# Machine-learning estimates for real and hypothetical materials (not simulated directly)

With ML-HSE06+SOC, we obtain for In0.375Al0.625P/AlP0.75Sb0.25 on GaAs(110) (remark: this method failed a lab check) a valence band lineup (In0.375Al0.625P measured from AlP0.75Sb0.25) of -0.49 eV.
Calculations on the (121) K8B2Cl4O5 surface [#83] (from the bulk band edges) with ML-HSE06 yield an ionization potential (IP) of 4.68 eV.
With an ML model of the study of a defect (r2SCAN, against HSE06's band edges), we obtain for interstitial H in Cu2GaAlTe4 [Pmn21] (remark: further charges may be stable) a formation energy of the defect with the Fermi level at mid-gap, under growth conditions that favour it of 1.64 eV.
With ML-r²SCAN, we obtain for Mo3Ni on amorphous Al2O3 (remark: a learned potential made the glass; this method failed a lab check) an effective work function (EWF) of 4.09 eV.
Calculations on Ti12SnPd3SeN3 [#63] with ML-r²SCAN yield a K0 of 168 GPa.
With ML-r²SCAN, we obtain for YMg5Ta6 [#71] an elastic shear modulus of 36.8 GPa.
Calculations on crystalline Ti3WN4 on top of amorphous Al2O3, interfacial oxygen 7 nm⁻² with ML-r²SCAN (remark: a learned potential made the glass) yield an unrelaxed work of adhesion of 3.84 J/m2.
Calculations on WN(10-12) (P-6m2) on top of Te(10-10) (P3121), coincidence cell 2 with ML-r2SCAN+rVV10 with HSE06 band edges (remark: this method failed a lab check) yield an Ec − EF at the interface of 0.31 eV.
With ML-r2SCAN+rVV10 with HSE06 band edges, we obtain for TiSi2(001) (Fddd) on top of GaSb(100) (F-43m) (remark: this method failed a lab check) an Ec − EF at the interface of 0.59 eV.
With ML-r²SCAN, we obtain for Sc3Ti on amorphous HfO2 (remark: a learned potential made the glass; this method failed a lab check) an effective work function (EWF) of 3.37 eV.
With ML-r2SCAN+rVV10, we obtain for TaSb3Te12W2 [Pmn21] a Drude plasma frequency of 1.06 eV.
With ML-r²SCAN, we obtain for SrRhBi2 [Immm] an E_f of -0.58 eV per atom.